crystal & space group & system & theory & remark & result \\
\hline
KZnF$_{3}$·2H$_{2}$O & P2$_{1}$/c, no. 14 & - & ML-DFT-r2SCAN & - & electron effective mass 0.52 m_0 \\
BaSnS$_{3}$ & Pnma, no. 62 & (0 0 1) slab, from the bulk band edges & ML-DFT-HSE06 & - & ionization potential (IP) 6.89 eV \\
argyrodite-type Ag$_{7}$TaS$_{6}$ & Pc, no. 7 & vanadium dopant on a tantalum site & ML-DD-RSH-CAM & further charges may be stable & transition level ε(0/-1) measured from the VBM 0.99 eV \\
AgIn5Se8 & P-42m & Y on In's site & ML-DFT-HSE06 & further charges may be stable & transition level ε(0/-1) measured from the VBM 1.55 eV \\
amorphous Al$_{2}$O$_{3}$-SiO$_{2}$-TiO$_{2}$ (molar ratio 68.1:20.2:11.8) & - & - & ML-r2SCAN+rVV10 & a learned potential made the glass & modulus of elasticity 146 GPa \\
LiH2PO3 & P21212 & - & ML-r2SCAN, quasi-harmonic to first order & - & direction-averaged linear expansion coefficient α$_{L}$(300 K) computed with the r2SCAN functional 21.5 ×10⁻⁶ K⁻¹ \\
Mg$_{5}$CoSn$_{6}$ & Immm, no. 71 & - & ML-DFT-r2SCAN & - & plasma energy 5.25 eV \\
KThCd2Ir2F13 & P-1 & - & ML-DFT-r2SCAN & - & electron effective mass 0.91 m_0 \\
antimony(0001) on strontium fluoride (110) (fluorite structure) & - & - & ML-r2SCAN+rVV10 with HSE06 band edges & - & E$_{c}$ − E$_{F}$ at the interface 5.05 eV \\
praseodymium oxysulfide (0001)/hexagonal molybdenum disulfide (0001) heterostructure & - & - & ML-r2SCAN+rVV10 with HSE06 band edges & 4f levels left out & valence band lineup (Pr$_{2}$O$_{2}$S measured from MoS$_{2}$) -0.14 eV \\
Si23H27F3O3S & P1 & - & ML-r2SCAN+rVV10 & - & electron effective mass 2.43 m_0 \\
Al12Fe7Ge21 & I41md & - & ML-DFT-r2SCAN & without LO-TO splitting & highest phonon wavenumber at q = 0 (without LO–TO splitting) 388 cm-1 \\
Nd$_{2}$CdSi$_{2}$ & P4/mbm, no. 127 & Cd_Si + Si_Cd antisite pair, charge: 0 & ML-DFT-r2SCAN & - & formation energy of a close antisite pair 1.51 eV \\
RbY$_{2}$O$_{2}$ & I4/mmm, no. 139 & - & ML-r2SCAN+rVV10 & - & E$_{form}$ -2.43 eV/atom \\
platinum(111) on rhenium trioxide (110) (rhenium trioxide structure) & - & - & ML-r2SCAN+rVV10 & this method failed a lab check & work of separation W$_{sep}$ 0.58 J m⁻² \\
BaY$_{3}$CoGe$_{5}$ & P$\bar{3}$m1, no. 164 & - & ML-DFT-r2SCAN & - & bulk modulus B 71 GPa \\